Machine-learning estimates, not calculations

| formula | symmetry | case | theory | remark | result |
|---|---|---|---|---|---|
| polar orthorhombic HfO2 | - | C on Hf's site next to Mo on Hf's site | ML-HSE06 | shallow levels aren't counted | thermodynamic charge transition level (-2/-3) from the valence band 4.76 eV |
| 4H-SiC | - | H_i interstitial beside interstitial Cu | ML-predicted HSE06 | - | binding energy associated with Cu_i(+1) + H_i(+1) → Cu_i–H_i(+2) -0.07 eV |
| SiGe, ordered as zinc blende (the real alloy is random) | - | Re on Si's site next to interstitial N | ML-HSE06 | shallow levels aren't counted | energy of the 0/-1 transition above the valence band top 0.99 eV |
| alpha-Al2O3 | - | Fe atom occupying an Al site next to substitutional Zn on the Al sublattice | ML-predicted HSE06 | - | energy gain upon Fe_Al(+1) + Zn_Al(0) → Fe_Al–Zn_Al(+1) 0.63 eV |
| diamond cubic Si | Fd-3m | 1NN complex of the F interstitial with Sc on the Si sublattice | estimated HSE06 | - | pair binding energy at total charge 0 1.28 eV |
| monoclinic ZrO2 | P21/c | arsenic in place of one oxygen atom next to substitutional titanium on the zirconium sublattice | surrogate HSE06 | shallow levels aren't counted | (+1/-1) level measured from the valence band maximum 2.55 eV |
| wurtzite GaN | - | Be_i-Ni_i pair | ML-predicted HSE06 | shallow levels aren't counted | thermodynamic +2/0 level above the valence band 3 eV |